Estimates, from a fitted model

For each compound: ML-estimated melting point [K]; ML-estimated formation enthalpy [eV/atom]
Yb5Sn3, 1583 -0.76
LiB$_{3}$H$_{10}$, 292 -0.12
cubic Sc$_{2}$BaS$_{4}$ (Fd$\bar{3}$m, No. 227), 1837 -2.30
Cs$_{2}$Ge(PSe$_{3}$)$_{2}$, 791 -0.65
PdSb$_{0.85}$As$_{0.15}$Se, 1029 -0.43
I$_{2}$O$_{7}$, 465 -0.14
CdGe$_{3}$Cl$_{8}$, 462 -1.01
Tb2Se3, 1941 -2.11
ZrNi$_{2}$P, 1801 -0.99
Mg0.999Gd0.001MoO4, 1360 -2.43
LuO4, 1193 -1.94
Si$_{2}$Pd, 1178 -0.33
K$_{3}$EuI$_{6}$, 824 -1.61
cubic Br$_{2}$Cd$_{3}$Te$_{2}$ (I2$_{1}$3, No. 199), 880 -0.71
Ge$_{3}$HgTl$_{4}$, 505 0.07
In$_{2}$Sb, 498 -0.05
Ga6Re, 920 -0.14
Ru$_{3}$Mg, 1764 0.05
KTlBr$_{4}$, 553 -1.06
RbCaBr$_{3}$ (rubidium calcium tribromide), 970 -2.29
CsV$_{2}$CoO$_{7}$, 1278 -2.18
EuN4O7, 540 -0.84
Ni3Bi2O2, 1082 -0.62
MoRu$_{2}$, 2193 -0.03